Task: estimate the ML-DFT (r2SCAN) result for BaGa4O7 in Pnma.
Answer: r2SCAN-BTE orientationally averaged lattice thermal conductivity at room temperature in the isotopically pure limit 1.28 W m-1 K-1

Q: What does ML-DFT (r2SCAN) give for Bi₂O₄Sr in Fd-3m, no. 227 (at 300 K)?
A: The phonon thermal conductivity of the isotopically pure crystal is 2.54 W m-1 K-1.

Q: What does ML-DFT (r2SCAN) give for TiTe3Pd2O12 in P-1?
A: The r2SCAN-BTE orientationally averaged lattice thermal conductivity at room temperature in the isotopically pure limit is 4.8 W m-1 K-1.

Task: estimate the ML-DFT (r2SCAN) result for Rh₅S₈Tl in C2/m, no. 12 (at 300 K).
Answer: phonon thermal conductivity of the isotopically pure crystal 2.01 W m-1 K-1

Task: estimate the ML-DFT (r2SCAN) result for BeGeSSi in Cc, no. 9.
Answer: r2SCAN-BTE orientationally averaged lattice thermal conductivity at room temperature in the isotopically pure limit 38 W m-1 K-1

Task: estimate the ML-DFT (r2SCAN) result for CuLaS₂ in P3m1, no. 156 (at 300 K).
Answer: phonon thermal conductivity of the isotopically pure crystal 2.53 W m-1 K-1

Task: estimate the ML-r²SCAN+rVV10 result for CaSe₄Y₂ in Imma, no. 74 (at 300 K).
Answer: phonon thermal conductivity of the isotopically pure crystal 5.3 W m-1 K-1

Task: estimate the ML-DFT (r2SCAN) result for Cu₂LaO₂Se₂Y in P4mm, no. 99 (temperature: 300).
Answer: r2SCAN-BTE orientationally averaged lattice thermal conductivity at room temperature in the isotopically pure limit 1.59 W m-1 K-1

Q: What does ML-r²SCAN+rVV10 give for Bi₇S₈Te₈Y in Pma2, no. 28 (at 300 K)?
A: The phonon thermal conductivity of the isotopically pure crystal is 0.90 W m-1 K-1.

Q: What does ML-DFT (r2SCAN) give for KScSe₄Sn in Pm, no. 6 (at 300 K)?
A: The phonon thermal conductivity of the isotopically pure crystal is 1.49 W m-1 K-1.

Q: What does ML-DFT (r2SCAN) give for O₁₂RaSn₂SrTe₂ in P-3, no. 147?
A: The r2SCAN-BTE orientationally averaged lattice thermal conductivity at room temperature in the isotopically pure limit is 5.1 W m-1 K-1.

Task: estimate the ML-DFT (r2SCAN) result for Na₃O₄V in Pmn2₁, no. 31 (at 300 K).
Answer: phonon thermal conductivity of the isotopically pure crystal 4.1 W m-1 K-1